{"compound": "amorphous Si₀.₁₄Sb₀.₀₆Te₀.₃₈S₀.₄₂", "method": "ML-r²SCAN", "remark": "a learned potential made the glass", "ε(0)": 15.8}
{"compound": "dibarium trisilicate (Ba₂Si₃O₈)", "space_group": "P2₁", "system": "temp. 300 K", "method": "ML-r²SCAN", "lattice thermal conductivity without isotope scattering [W/m-K]": 1.43}
{"compound": "Zn2InAgAs2S7", "space_group": "P-1", "system": "(110) surface", "method": "ML-r²SCAN", "adsorption energy E_ads of F at the r2SCAN level [eV]": 0.31}
{"compound": "amorphous Si89Ca11 oxynitride with 17% N", "method": "ML-r2SCAN+rVV10", "remark": "a learned potential made the glass", "modulus of elasticity [GPa]": 88}